tetragonal Fr2KTiSF5 (I4mm, no. 107)
functional: ML-r2SCAN shifted to the HSE06 gap
n at 589 nm: 1.72

tetragonal strontium dioxide (I4/mcm, no. 140)
functional: ML-r2SCAN+rVV10 shifted to the HSE06 gap
n at 589 nm: 1.76

monoclinic Li2CoSnO4 (C2, no. 5)
functional: ML-r2SCAN+U shifted to the HSE06 gap
n at 589 nm: 1.95

triclinic Pb3(VO)2(SbO4)4 (P-1, no. 2)
functional: ML-r2SCAN shifted to the HSE06 gap
n at 589 nm: 2.17

CaFeIO6 (P312)
functional: ML-r2SCAN+U shifted to the HSE06 gap
n at 589 nm: 1.96

monoclinic Ba3La3PrO9 (Pm, no. 6)
functional: ML-r2SCAN shifted to the HSE06 gap
n at 589 nm: 2.00

triclinic Rb3Li3Mg3Zr4S13 (P-1, no. 2)
functional: ML-r2SCAN shifted to the HSE06 gap
n at 589 nm: 2.32

BaMg3W2F14 (P1)
functional: ML-r2SCAN+U shifted to the HSE06 gap
n at 589 nm: 1.55

trigonal Ba3Si6O9N4 (P3, no. 143)
functional: ML-r2SCAN shifted to the HSE06 gap
n at 589 nm: 1.77

triclinic silver bichromate (P-1, no. 2)
functional: ML-r2SCAN shifted to the HSE06 gap
n at 589 nm: 2.82

Sn3P4 (P-43m)
functional: ML-r2SCAN shifted to the HSE06 gap
n at 589 nm: 4.33

rhombohedral Sr2PdHfO6 (R-3, no. 148)
functional: ML-r2SCAN shifted to the HSE06 gap
n at 589 nm: 2.39

trigonal NaMnVF6 (P-31c, no. 163)
functional: ML-r2SCAN+U shifted to the HSE06 gap
n at 589 nm: 1.47

monoclinic Li2CaCeS4 (P2/m, no. 10)
functional: ML-r2SCAN shifted to the HSE06 gap
n at 589 nm: 2.68

triclinic CdMnV4O12 (P1, no. 1)
functional: ML-r2SCAN+U shifted to the HSE06 gap
n at 589 nm: 2.34

hexagonal LaCeH2I4 (P-6m2, no. 187)
functional: ML-r2SCAN+rVV10 shifted to the HSE06 gap
n at 589 nm: 2.08